According to ML-r²SCAN+rVV10, the zinc blende-structured BN(110)/Pd(001) interface (remark: this method failed a lab check) has an interfacial cleavage energy of 1.79 J m-2. At the ML-r²SCAN+rVV10 level, the AlN(11−20)/CuAu(101) interface (remark: this method failed a lab check) shows an interfacial cleavage energy of 1.62 J m-2. According to ML-r²SCAN+rVV10, the rutile-structured TiO2(110)/Pb(111) interface (remark: this method failed a lab check) has an interfacial cleavage energy of 0.79 J m-2. According to ML-r²SCAN+rVV10, the NaCl(110)/TiN(001) interface (remark: this method failed a lab check) has an interfacial cleavage energy of 0.42 J m-2. According to ML-r²SCAN+rVV10, CuAu(101) on AlN(10−10) (wurtzite structure) (remark: this method failed a lab check) has an interfacial cleavage energy of 1.92 J m-2. According to ML-r²SCAN+rVV10, the PtCoO2(01−12)/Co(0001) interface (remark: this method failed a lab check) has an interfacial cleavage energy of 2.72 J m-2. At the ML-r²SCAN+rVV10 level, Al(111) on MoB(112) (α-MoB structure) (remark: this method failed a lab check) shows an interfacial cleavage energy of 3.09 J m-2. According to ML-r²SCAN+rVV10, the Mo2C(101)/Bi(0001) interface (remark: this method failed a lab check) has an interfacial cleavage energy of 1.73 J m-2. According to ML-r²SCAN+rVV10, the LiAlO2(100)/Pd(111) interface (remark: this method failed a lab check) has an interfacial cleavage energy of 0.72 J m-2. According to ML-r²SCAN+rVV10, the HfGeO4(112)/Sr(111) interface (remark: this method failed a lab check) has an interfacial cleavage energy of 2.39 J m-2. According to ML-r²SCAN+rVV10, Ca(001) on W-ended W2B(001) (CuAl2 structure) (remark: this method failed a lab check) has an interfacial cleavage energy of 2.15 J m-2. According to ML-r²SCAN+rVV10, the LaGaO3(120)/TiN(001) interface (remark: this method failed a lab check) has an interfacial cleavage energy of 1.24 J m-2. According to ML-r²SCAN+rVV10, the LiYF4(112)/Ga(010) interface (remark: this method failed a lab check) has an interfacial cleavage energy of 0.32 J m-2. According to ML-r²SCAN+rVV10, the MoB(112)/Ca(001) interface (remark: this method failed a lab check) has an interfacial cleavage energy of 2.21 J m-2. At the ML-r²SCAN+rVV10 level, the CdF2(110)/La(001) interface (remark: this method failed a lab check) shows an interfacial cleavage energy of 2.99 J m-2. At the ML-r²SCAN+rVV10 level, the Li2O(110)/Os(0001) interface (remark: this method failed a lab check) shows an interfacial cleavage energy of 1.28 J m-2. At the ML-r²SCAN+rVV10 level, the MgSiN2(100)/AgMg(110) interface (remark: this method failed a lab check) shows an interfacial cleavage energy of 1.69 J m-2. According to ML-r²SCAN+rVV10, the Sr-terminated SrMoO3(001)/Rh(111) interface (remark: this method failed a lab check) has an interfacial cleavage energy of 1.61 J m-2. According to ML-r²SCAN+rVV10, the Nb2C(01−12)/Os(0001) interface (remark: this method failed a lab check) has an interfacial cleavage energy of 4.27 J m-2. At the ML-r²SCAN+rVV10 level, CuZn(110) on V2O5(001) (shcherbinaite structure) (remark: this method failed a lab check) shows an interfacial cleavage energy of 0.98 J m-2. At the ML-r²SCAN+rVV10 level, the Mo2C(101)/Ni(001) interface (remark: this method failed a lab check) shows an interfacial cleavage energy of 4.32 J m-2. According to ML-r²SCAN+rVV10, Cu(001) on Hf-ended SrHfO3(101) (orthorhombic perovskite structure) (remark: this method failed a lab check) has an interfacial cleavage energy of 1.38 J m-2. According to ML-r²SCAN+rVV10, Co(0001) on V-ended V3Si(001) (A15 structure) (remark: this method failed a lab check) has an interfacial cleavage energy of 4.34 J m-2. At the ML-r²SCAN+rVV10 level, the Nb2C(0001)/Zn(0001) interface (remark: this method failed a lab check) shows an interfacial cleavage energy of 3.44 J m-2. At the ML-r²SCAN+rVV10 level, the Ti-terminated Ti2SC(0001)/Cu(001) interface (remark: this method failed a lab check) shows an interfacial cleavage energy of 4.10 J m-2. At the ML-r²SCAN+rVV10 level, the PbF2(111)/In(101) interface (remark: this method failed a lab check) shows an interfacial cleavage energy of 0.41 J m-2. At the ML-r²SCAN+rVV10 level, the Sc2O3(110)/K(110) interface (remark: this method failed a lab check) shows an interfacial cleavage energy of 0.48 J m-2. According to ML-r²SCAN+rVV10, the Ti-terminated TiB2(0001)/Bi(0001) interface (remark: this method failed a lab check) has an interfacial cleavage energy of 1.99 J m-2. According to ML-r²SCAN+rVV10, the Li2O(111)/Ni(111) interface (remark: this method failed a lab check) has an interfacial cleavage energy of 0.73 J m-2. At the ML-r²SCAN+rVV10 level, the brookite-structured TiO2(001)/Pt(111) interface (remark: this method failed a lab check) shows an interfacial cleavage energy of 1.15 J m-2. According to ML-r²SCAN+rVV10, the Ta-terminated Ta2N(0001)/Pt(001) interface (remark: this method failed a lab check) has an interfacial cleavage energy of 6.44 J m-2. According to ML-r²SCAN+rVV10, the Si-terminated W5Si3(110)/Ag(111) interface (remark: this method failed a lab check) has an interfacial cleavage energy of 2.04 J m-2.